- K2NaRh3F12 (space group R-3m): ML-HSE estimated direct band gap with SOC 3.3 eV
- SrCeO3 (space group Imma): ML-HSE estimated direct band gap with SOC 3.9 eV
- Zr3Se7 (space group C2/m, monoclinic): ML-HSE estimated direct band gap with SOC 1.0 eV
- C2H6CuISe (space group P2_1/c, monoclinic): ML-HSE estimated direct band gap with SOC 3.7 eV